# Output of a DFT surrogate for known or invented materials

When rhombohedral TiVC in R$\bar{3}$m is calculated with ML-r2SCAN meta-GGA, the shear elastic modulus is 71 GPa.
We ran an ML model of a dielectric-dependent hybrid with spin–orbit coupling on Ba0.5Sr0.5TiO3/BaTi0.25Ge0.75O3 on LaScO3(001) (remark: this method failed a lab check) and found that its conduction band offset (BaTi$_{0.25}$Ge$_{0.75}$O$_3$ relative to Ba$_{0.5}$Sr$_{0.5}$TiO$_3$) is -0.36 eV.
We ran ML-optB86b-vdW on Si2S3F2 in C2/m and found that its estimated band gap is 3.36 eV.
When monoclinic Mg$_4$Sc$_5$In$_3$S$_{16}$ in P2 is calculated with an ML model of an optimally tuned hybrid with spin-orbit coupling, the estimated band gap is 3.16 eV.
When the (100) surface of Ba2FeTaO6 in P21/c (from the bulk band edges) is calculated with ML-r2SCAN+U, the ionization potential is 5.78 eV.
When triclinic HfMg$_2$AlHgF$_{12}$ in P1 is calculated with ML-r2SCAN and HSE06, the static ε$_r$ is 7.1.
When RuAl(110)/ζ-Fe2N-type W$_2$C(101) is calculated with ML-r2SCAN+rVV10 (remark: this method failed a lab check), the reversible work per unit area to separate the interface into two free surfaces is 4.19 J/m^2.
When As on Si's site in BaSi7N10 in Pc is calculated with ML-r2SCAN with HSE06 band edges (remark: further charges may be stable), the (0/+) defect level above the top of the valence band is 3.20 eV.
We ran ML-r2SCAN meta-GGA on the Hg impurity in Cu at T = 400 K and found that its ΔG$_{seg}$ at grain boundaries is -0.55 eV.
We ran ML-HSE06 hybrid DFT on triclinic SrMgV(PO$_4$)$_2$ in P$\bar{1}$ and found that its estimated band gap is 3.80 eV.
We ran ML-r2SCAN meta-GGA on a dilute solid solution of bismuth in cubic Y in Fm$\bar{3}$m and found that its dissolution energy from the elemental solute is -1.98 eV.
We ran ML-r2SCAN meta-GGA on TaSn2 on Ga2AsSb(001) and found that its specific interfacial energy is 0.77 J/m^2.
When monoclinic Y$_8$RuSi$_7$O$_{28}$ in Cm is calculated with ML-r2SCAN0, the heat of formation is -3.41 eV/atom.
When the RuTe$_2$(111)/WSe$_2$(0001) heterojunction is calculated with ML-r2SCAN+rVV10 with HSE06 band edges, the valence band offset (RuTe$_2$ relative to WSe$_2$) is -0.58 eV.
We ran ML-r2SCAN+rVV10 on a neutral vacancy on the Cu sublattice in tetragonal CuAu$_2$NbSe$_4$ in P$\bar{4}$2m (Cu-rich) and found that its E$_f$ is 0.64 eV.
We ran ML-r2SCAN meta-GGA on the GaSb(110)/ErAs interface and found that its specific interfacial energy is 0.68 J/m^2.
We ran ML-r2SCAN+rVV10 with HSE06 band edges on the ML MoSi$_2$N$_4$/Cr(110) interface (remark: this method failed a lab check) and found that its Schottky barrier Φ$_n$ is 0.02 eV.
When amorphous Zr45Hf36Ba19 oxide is calculated with ML-r2SCAN+rVV10 (remark: a learned potential made the glass), the formation energy per atom (E$_{form}$) is -3.64 eV/atom.
When orthorhombic Sr$_3$TeSeO$_7$(100) surface in P2$_1$2$_1$2 is calculated with ML-r2SCAN+rVV10, the ionization potential is 5.23 eV.
We ran ML-r2SCAN meta-GGA on tetragonal MgZrGaFe$_9$Pt$_4$ in I4/mmm and found that its compression modulus is 162 GPa.
When the ZnSe$_{0.5625}$S$_{0.4375}$/AlAs heterojunction on ZnS$_{0.4375}$Se$_{0.5625}$(001) is calculated with ML-HSE06 with spin–orbit coupling (remark: this method failed a lab check), the valence band offset (ZnS$_{0.4375}$Se$_{0.5625}$ relative to AlAs) is -0.80 eV.
When non-crystalline BaLaAs (atomic ratio Ba:La:As = 36:29:35) is calculated with ML-r2SCAN+rVV10 (remark: a learned potential made the glass), the ρ is 5.29 g/cm^3.
We ran ML-r2SCAN on a learned potential's paths on O migration by the vacancy mechanism in CsH3As4O12 in P1 (charge: -2, path: the easiest) and found that its migration barrier is 0.84 eV.
When the Ga$_{0.5}$Al$_{0.5}$P/AlP heterojunction on AlP(110) is calculated with ML-HSE06 with spin–orbit coupling (remark: this method failed a lab check), the valence band offset (Al$_{0.5}$Ga$_{0.5}$P relative to AlP) is 0.31 eV.